Estimated by a model fitted to DFT

[ML-estimated HSE06] monoclinic HfO2, Be_i defect in the first coordination shell of the Mg_Hf substitutional defect: neutral binding energy = 7.93 eV
[ML-r2SCAN] 4H-SiC, N_Si–V_Si complex [-1]: activation energy for migration = 6.31 eV